Surrogate-model predictions

compound, space group, case, theory, remark, result
theta-Al₂O₃, -, Ga–C complex (Ga_O–C_O), surrogate HSE06, -, "binding energy E_b (Fermi energy at the valence band edge, positive = bound) -4.82 eV"
zinc-blende SiGe, -, "Ni–Ga complex (Ni_Si–Ga_Si), alloy with ordered site occupancy", estimated HSE06, -, "binding energy E_b (Ga_Si[−] + Ni_Si[−] ⇌ (Ga_Si-Ni_Si)[2−], positive = bound) -0.22 eV"
HfZrO₄, "Pc, #7", "vacancy–Mn complex (v_Zr–Mn_Zr), alloy with ordered site occupancy", surrogate HSE06, -, "binding energy E_b (Mn_Zr[0] + v_Zr[2−] ⇌ (Mn_Zr-v_Zr)[2−], positive = bound) 0.6 eV"
h-BN, -, Se–F complex (Se_N–F_N), ML-estimated HSE06, -, "binding energy E_b (F_N[0] + Se_N[0] ⇌ (F_N-Se_N)[0], positive = bound) 1.69 eV"
AlN, -, Ta–Sn complex (Ta_Al–Sn_Al), ML-HSE06, -, "binding energy E_b (Sn_Al[+] + Ta_Al[+] ⇌ (Sn_Al-Ta_Al)[2+], positive = bound) -0.39 eV"
InGaZnO₄, "P2/m, #10", "H–Cd complex (Hᵢ–Cd_Ga), alloy with ordered site occupancy", ML-predicted HSE06, -, "binding energy E_b (Cd_Ga[0] + Hᵢ[+] ⇌ (Cd_Ga-Hᵢ)[+], positive = bound) 0.28 eV"
rock-salt ZrN, -, Zr-vacancy-assisted migration of Zr-site Cd, ML-predicted r2SCAN, -, migration barrier 3.48 eV
β-Si₃N₄, "P6₃/m, #176", vacancy–Ta complex (v_N–Ta_Si), estimated HSE06, shallow levels aren't counted, trap level E_t − E_v (2+/+) 1.42 eV
GaN, -, C–Li complex (Cᵢ–Li_Ga), estimated HSE06, -, "binding energy E_b (neutral pair from neutral constituents, positive = bound) 4.93 eV"
monoclinic HfO₂, "P2₁/c, #14", K–Ta complex (Kᵢ–Ta_Hf), surrogate HSE06, -, "binding energy E_b (Ta_Hf[+] + Kᵢ[+] ⇌ (Ta_Hf-Kᵢ)[2+], positive = bound) -0.09 eV"
wurtzite BeO, "P6₃mc, #186", Si–Li complex (Si_Be–Li_Be), ML-HSE06, -, "binding energy E_b (Li_Be[−] + Si_Be[2+] ⇌ (Li_Be-Si_Be)[+], positive = bound) 1.3 eV"
GaAs, -, Cl–Sb complex (Clᵢ–Sb_Ga), ML-predicted HSE06, shallow levels aren't counted, trap depth E_c − E_t (3+/+) 1.29 eV
fluorite-type CaF₂, -, "Ca-vacancy-assisted migration of Ca-site Mo, q=-2", surrogate HSE06, -, migration barrier 2.3 eV
ZnO, -, K–Cu complex (Kᵢ–Cu_Zn), surrogate HSE06, -, "binding energy E_b (Cu_Zn[0] + Kᵢ[+] ⇌ (Cu_Zn-Kᵢ)[+], positive = bound) 0.21 eV"
alpha-quartz SiO2, P3221, interstitial Cu next to interstitial Na, ML-HSE06, -, "binding energy E_b (Fermi energy at the valence band edge, positive = bound) -1.44 eV"
fluorite CeO₂, -, Ni–Cd complex (Niᵢ–Cd_Ce), estimated HSE06, -, "binding energy E_b (neutral pair from neutral constituents, positive = bound) 4.27 eV"
tetragonal SrTiO3, I4/mcm, C on Sr's site next to Ni on Ti's site, estimated HSE06, shallow levels aren't counted, trap level E_t − E_v (+/0) 0.95 eV
2H-WSe₂, -, Ta–Sr complex (Ta_W–Sr_W), ML-estimated HSE06, -, "binding energy E_b (Fermi energy at the conduction band edge, positive = bound) -1.1 eV"
zinc-blende GaSb, F-43m, Be on Ga's site next to S on Sb's site, estimated HSE06, -, "binding energy E_b (Be_Ga[−] + S_Sb[+] ⇌ (Be_Ga-S_Sb)[0], positive = bound) 0.33 eV"
4H-SiC, P63mc, Te on Si's site next to interstitial C, estimated HSE06, -, "binding energy E_b (Fermi energy at the conduction band edge, positive = bound) 1.53 eV"
Si2N2O, Cmc21, Sr on Si's site next to Sr on Si's site, ML-predicted HSE06, shallow levels aren't counted, trap depth E_c − E_t (0/−) 4.21 eV
InP, -, Y–Al complex (Y_In–Al_In), ML-predicted HSE06, -, "binding energy E_b (Fermi energy at the valence band edge, positive = bound) 0 eV"
β-Ga₂O₃, -, Zn–O complex (Zn_Ga–O_Ga), surrogate HSE06, shallow levels aren't counted, trap level E_t − E_v (+/0) 1.39 eV
bixbyite Sc₂O₃, -, "O-vacancy-assisted migration of O-site As, q=+1", ML-predicted r2SCAN, -, migration barrier 2.18 eV